Output of a DFT surrogate (not first-principles results):

1. Zr6Pb3O2N in C2/m, monoclinic: ML-r²SCAN estimated bandgap 0.0 eV
2. BaMgCu in P4/nmm, tetragonal: ML-r²SCAN estimated bandgap 0.0 eV